Values estimated by a neural network for possibly hypothetical materials.

ML-r2SCAN+U gives Fe3VP6Te2O24 (space group R3) a distance to the next valence band of its spin of 0.15 eV.

ML-r2SCAN+rVV10 predicts that Gd8Ge3SbTe4 (space group R-3m, no. 166) has a cohesive energy with spin-orbit coupling of 5.0 eV/atom.

ML-r2SCAN gives Mg3Ni3Sn9As2O32 (space group P-6) a magnetic moment of 0.00 μB per atom.

ML-r2SCAN predicts that Ni2Ga (space group Pnma, no. 62) has a least unscreened plasma energy over polarisations of 3.4 eV.

ML-r2SCAN+U gives CuK2V3O8 (space group C2/m, no. 12) an estimated least direct gap of 1.1 eV.

ML-r2SCAN+U shifted to the HSE06 gap predicts that K2VBr2F4 (space group Fmmm, no. 69) has a Abbe number of 21.

ML-r2SCAN shifted to the HSE06 gap predicts that CsRb3Li2Np2O8 (space group P2/m, no. 10) has an efficiency of an ideal solar cell 0.5 μm thick by direct absorption of 2 %.

ML-r2SCAN predicts that Mo2NiRu6 (space group P42/n) has a permittivity at 633 nm (ε2) of 46.

ML-PBEsol predicts that La4Sc2Be6Si3Ge3 (space group P63mc, no. 186) has a Young's modulus of 163 GPa.

ML-r2SCAN predicts that Th4NiO9 (space group Cmmm, no. 65) has a Young's modulus of 193 GPa.

ML-HSE06 gives In3Ga5O12 (space group Ia-3d, no. 230) a magnetic moment of 0.00 μB per atom.

ML-r2SCAN gives a (001) slab of SrRhIrCo2 (space group I-4m2, no. 119) a tensile surface stress averaged over directions of 1.0 N/m.